Machine-learning estimates, not calculations

With surrogate hybrid DFT (HSE06), we obtain for the La_Zr-As_Zr associate in monoclinic zirconium(IV) oxide an E_b (energy released on pairing) for Fermi level at the host's own trapped hole's level of 0.58 eV.

With surrogate hybrid DFT (HSE06), we obtain for the Mn_i-C_Si associate in elemental silicon an E_b (energy released on pairing) for C_Si (q = 0) + Mn_i (q = +2) -> (C_Si-Mn_i) (q = +2) of -0.09 eV.

With estimated hybrid DFT (HSE06), we obtain for the Al_Si-Ag_Si associate in alpha-quartz silicon(IV) oxide an E_b (energy released on pairing) for Ag_Si (q = 0) + Al_Si (q = -1) -> (Ag_Si-Al_Si) (q = -1) of 0.89 eV.

With surrogate hybrid DFT (HSE06), we obtain for Al on Ga's site next to interstitial N in beta-Ga2O3 (space group C2/m) (remark: shallow levels aren't counted) a charge-state transition level (+/0) under the CBM of 1.81 eV.

With ML-estimated hybrid DFT (HSE06), we obtain for the F_i-Sb_Cu associate in red copper oxide (space group Pn-3m) an E_b (energy released on pairing) for Sb_Cu (q = +1) + F_i (q = -1) -> (Sb_Cu-F_i) (q = 0) of 0.81 eV.

With ML-predicted DFT (r2SCAN), we obtain for the Ni–vacancy pair moving on the Al sublattice in aluminium nitride (doubly negative) a migration barrier of 2.57 eV.

Calculations on the In_C-Ca_C associate in carbon (space group Fd-3m) with surrogate hybrid DFT (HSE06) yield an E_b (energy released on pairing) for Ca_C (q = +1) + In_C (q = +1) -> (Ca_C-In_C) (q = +2) of 6.24 eV.

Calculations on the C_Hf-As_O associate in hafnium(IV) oxide (space group Pca21) with surrogate hybrid DFT (HSE06) (remark: shallow levels aren't counted) yield a charge-state transition level (5+/3+) referenced to the VBM of 1.79 eV.

With estimated hybrid DFT (HSE06), we obtain for Si on N's site next to interstitial Na in beta-Si3N4 (space group P63/m) (remark: shallow levels aren't counted) a charge-state transition level (0/2−) referenced to the VBM of 5.05 eV.

With ML-hybrid DFT (HSE06), we obtain for Ag on C's site next to Ti on Si's site in 4H-SiC (space group P63mc) an E_b (energy released on pairing) for Ag_C (q = -1) + Ti_Si (q = 0) -> (Ag_C-Ti_Si) (q = -1) of 1.24 eV.

Calculations on Al migration by the interstitial mechanism in ZnS (space group F-43m) (zinc-blende, charge -1) with ML-predicted DFT (r2SCAN) yield a migration barrier of 1.03 eV.

Calculations on the Ni_Al-N_O associate in theta-aluminum(III) oxide with estimated hybrid DFT (HSE06) yield an E_b (energy released on pairing) for neutral pair from neutral constituents of 1.19 eV.

With ML-DFT (r2SCAN), we obtain for Hf interstitial migration in gallium(III) antimonide (net charge 0) a migration barrier of 1.52 eV.

Calculations on Cr migration by the interstitial mechanism in CaF2 (space group Fm-3m) (fluorite-type, charge +1) with ML-hybrid DFT (HSE06) yield a migration barrier of 1.47 eV.

With ML-estimated hybrid DFT (HSE06), we obtain for the Li_i-Hf_Ga associate in gallium monophosphide (remark: shallow levels aren't counted) a charge-state transition level (2+/0) referenced to the VBM of 2.11 eV.

Calculations on Au interstitial migration in rhombohedral yttrium oxide fluoride (space group R-3m) (singly positive) with ML-estimated DFT (r2SCAN) yield a migration barrier of 1.31 eV.

With surrogate hybrid DFT (HSE06), we obtain for C on La's site next to Lu on La's site in hexagonal La2O3 (space group P-3m1) (remark: shallow levels aren't counted) a charge-state transition level (3−/5−) referenced to the VBM of 4.38 eV.

Calculations on Ba on Ga's site next to C on N's site in wurtzite GaN (space group P63mc) with surrogate hybrid DFT (HSE06) yield an E_b (energy released on pairing) for Ba_Ga (q = 0) + C_N (q = -1) -> (Ba_Ga-C_N) (q = -1) of 0.47 eV.

Calculations on the Cu_Ga-Cd_Ga associate in gallium monoarsenide with estimated hybrid DFT (HSE06) yield an E_b (energy released on pairing) for E_F at the CBM of -0.56 eV.

Calculations on As on O's site next to a vacancy of O in tetragonal SrTiO3 (space group I4/mcm) with ML-estimated hybrid DFT (HSE06) yield an E_b (energy released on pairing) for E_F at the CBM of 0.44 eV.

Calculations on C on Y's site next to N on O's site in cubic Y2O3 (space group Ia-3) with ML-predicted hybrid DFT (HSE06) (remark: shallow levels aren't counted) yield a charge-state transition level (0/2−) referenced to the VBM of 4.34 eV.

With estimated hybrid DFT (HSE06), we obtain for the H_i-Fe_Zn associate in zinc monoxide an E_b (energy released on pairing) for neutral pair from neutral constituents of 0.26 eV.

Calculations on P interstitial migration in zinc monoselenide (singly negative) with ML-DFT (r2SCAN) yield a migration barrier of 0.93 eV.

Calculations on Hf on Ce's site next to Zn on Ce's site in ceria (CeO2) (space group Fm-3m) with ML-hybrid DFT (HSE06) (remark: shallow levels aren't counted) yield a charge-state transition level (0/−) referenced to the VBM of 1.12 eV.